Properties predicted by machine learning for real and hypothetical materials.

| crystal | space group | case | method | remark | result |
|---|---|---|---|---|---|
| Lu2ZrO5 | Cmcm | Cl-on-O substitution | ML-HSE06 | further charges may be stable | transition level above valence band (+1/0) 4.7 eV |
| TaPd3 on ZnSe(110) | - | - | ML-r²SCAN | - | interface energy 1.0 J/m² |